Neural-network predictions.

AlInP₂(100) [zincblende (110)] covered by SrSn(010); ML-r²SCAN+rVV10 with HSE06 band edges (remark: this method failed a lab check); electron Schottky barrier: 1.0 eV
Tm₃Y₃PrNa₃S₁₂ in #166; ML-r²SCAN; ΔH_f: -2.2 eV/atom
amorphous Zr₁₂Ge₈₄B₄ (at.%); ML-r²SCAN (remark: a learned potential made the glass; the modulus is about 15% above a fully relaxed glass's); Young's modulus (Y): 84 GPa
Sr₂Ta₂O₇(010) covered by MnIr(110); ML-r²SCAN+rVV10 with HSE06 band edges (remark: this method failed a lab check); electron Schottky barrier: 0.1 eV
Zr₅B₃ in #63; ML-r²SCAN (remark: without LO-TO splitting); ω_max(Γ): 572 cm-1
PrEuTiO4 in Pca21, neutral O vacancy, O-rich; ML-r²SCAN+U; energy of formation: 6.6 eV
Ti₂Ra₃O₆ in #167, at 300 K; ML-r²SCAN+U; phonon thermal conductivity of the isotopically pure crystal: 2.8 W m⁻¹ K⁻¹
Ca₇Sr₆Ba₃Si₈ in #143; ML-r²SCAN; bulk modulus B_0: 33 GPa
HfTi3OsCu3Sb4 in R3m; ML-r²SCAN; resistivity ρ at 300 K: 119 uOhm cm
1T-TaSe₂–monolayer Sb₂Te₃ interface; ML-r²SCAN+rVV10; rigid work of separation: 0.3 J/m^2
chalcopyrite-ordered GaSb₀.₅As₀.₅, carbon atom occupying an arsenic lattice site; ML-r²SCAN+rVV10 with HSE06 band edges (remark: further charges may be stable); (0/-1) acceptor level above the valence band: 0.0 eV
Sr32As7PCl40 in P212121; ML-r²SCAN+rVV10; effective mass of electrons: 0.8 m₀